# Predictions of a model fitted to DFT

Compound  Symmetry  System  Functional  Remark  Result
lutetium oxyselenide  #194  -  ML-DFT (r2SCAN)  -  ε(0) 14
NiOHF  #19  -  ML-r²SCAN+rVV10  -  estimated energy band gap 2.5 eV
WAl₃₁O₄₈  #146  at a temperature of 300 K  ML-DFT (r2SCAN)  -  lattice thermal conductivity κ_pure of isotopically pure material 19 W/mK
W₂OF₈  #1  -  ML-hybrid DFT (HSE06)  -  high-frequency dielectric constant ε∞ 2.9
Si-Sc-O-N glass (cation ratio Si:Sc = 94:6, N/(N+O) = 0.12)  -  -  ML-DFT (r2SCAN)  a learned potential made the glass  estimated Eg including tail states 3.8 eV
In₂Zr₇N₆  #164  -  ML-DFT (r2SCAN)  -  estimated energy band gap 0.0 eV
Al₀.₉₃₇₅Ga₀.₀₆₂₅P₀.₇₅Sb₀.₂₅/In₀.₀₆₂₅Ga₀.₉₃₇₅As₀.₃₁₂₅P₀.₆₈₇₅ heterostructure (substrate: Al₀.₆₈₇₅Ga₀.₃₁₂₅P(110))  -  -  ML-HSE06+SOC  this method failed a lab check  valence band offset of Al₀.₉₃₇₅Ga₀.₀₆₂₅P₀.₇₅Sb₀.₂₅ with respect to In₀.₀₆₂₅Ga₀.₉₃₇₅As₀.₃₁₂₅P₀.₆₈₇₅ 0.1 eV
Al₂Zr₆HfGe₃O₆  #5  -  ML-DFT (r2SCAN)  -  shear elastic modulus 83 GPa
SrHfO3/LaScO3 on BiScO3(001)  -  -  an ML model of a dielectric-dependent hybrid+SOC  this method failed a lab check  conduction band offset of LaScO₃ with respect to SrHfO₃ 0.3 eV
PdCa₂Si₂  #12  -  ML-DFT (r2SCAN)  -  estimated energy band gap 0.0 eV
Zr6HgZn  Pm-3  (321) surface  ML-DFT (r2SCAN)  -  surface energy σ 1.8 J m-2
MgAlZrOx glass (Mg:Al:Zr = 47:41:12)  -  -  ML-r²SCAN+rVV10  a learned potential made the glass  dens. 3.4 g cm⁻³
I41/amd Mg2NF(001) on I-42d CuInSe2(110)  -  -  ML-r²SCAN+rVV10 with HSE06 band edges  -  valence band offset of Mg₂NF with respect to CuInSe₂ -1.0 eV
PtY on top of ZrO₂  -  -  ML-DFT (r2SCAN)  a learned potential made the glass  W_sep (unrelaxed) 3.1 J m-2
ordered Cd₀.₇₅Zn₀.₂₅Te  #156  (112̄1) face  ML-r²SCAN+rVV10  -  surface energy σ 0.4 J m-2
Bi₂Te₃ monolayer/Ir(110)  -  -  ML-r²SCAN+rVV10 with HSE06 band edges  this method failed a lab check  φBn -0.5 eV